# Output of a DFT surrogate for possibly hypothetical materials (not first-principles results)

formula	symmetry	case	functional	ionization energy [eV]
Li6TeO6 (lithium orthotellurate)	R-3	(11-20) surface plane, from the bulk band edges	ML-DFT-r2SCAN	5.5
HgSb3O8	C2/m	(101) surface plane, from the bulk band edges	ML-DFT-HSE06	7.7
Ca5Th2Sn3Se15O45	Cm	(010) surface, from the bulk band edges	ML-DFT-HSE06	7.5
HgPdF6	R-3	(0001) surface plane, from the bulk band edges	ML-DFT-HSE06	10.6
ZnAl2SnO6	C2/c	(100) surface plane, from the bulk band edges	ML-r2SCAN+rVV10	7.4
Tl6WO6	R-3	(0001) surface plane, from the bulk band edges	ML-DFT-r2SCAN	4.7
Ce4ZrO10	R-3m	(12-32) surface plane, from the bulk band edges	ML-DFT-r2SCAN	6.5
Ca23Ge4TeO32	Amm2	(010) surface, from the bulk band edges	ML-DFT-r2SCAN	2.9
Ca3ScP3	Pnma	(101) surface plane, from the bulk band edges	ML-DFT-HSE06	3.5
C6H12Ga4O18P6	P-1	(100) surface plane, from the bulk band edges	ML-DFT-r2SCAN	7.6
WO3	P6/mmm	(10-11) surface, from the bulk band edges	ML-DFT-HSE06	9.3
La2Ti4O11	C2/m	(010) surface plane, from the bulk band edges	ML-DFT-r2SCAN	6.4